These notes report only estimates from a machine-learned model of what the named methods would give, not calculations or measurements. Some random noise has been added.

If ML-HSE06 is used for the dopant-decorated vacancy Al3NV in Si (Fd-3m) (remark: all defects neutral), the resulting overall binding energy is 5.42 eV.
Based on ML-HSE06, the interstitial trapping energy for the complex formed when the Al interstitial joins the vacancy-centred P2V cluster in silicon (remark: all defects neutral) is estimated at 5.4 eV.
Evaluating the binding energy (drop in energy from two distant neutral defects to one neutral pair) for Ru on the Si sublattice next to Zn occupying one Ge site in SiGe with ML-HSE06 gives 0.60 eV.
The binding energy (cost of moving the two defects far apart, all species neutral) for substitutional Sr with one Ba atom in place of a host Ge atom as its nearest neighbour in Ge, according to ML-HSE06, is 1.9 eV.
The binding energy (cost of moving the two defects far apart, all species neutral) for one W atom in an interstitial position and the Al interstitial side by side in SiGe, according to ML-HSE06, is about 1.3 eV.
The short answer is that the ML-HSE06 capture energy (drop in energy on adding one neutral interstitial to the neutral cluster) for a monovacancy with four C substituted in its first shell in Si with a single Na interstitial attached is 4.8 eV.
